Learned estimates of DFT results (not simulated directly)

ML-r²SCAN+rVV10 with HSE06 band edges run on film of Fm-3m MgO(100) on C2/m NiPS3(001) finished: barrier height for holes going from the film to the substrate = 0.4 eV
ML-DFT-r2SCAN run on a-N-B-Fe (30 at.% B and 20 at.% Fe, balance N) (remark: a learned potential made the glass; the modulus is about 15% above a fully relaxed glass's) finished: elastic modulus (E) = 136 GPa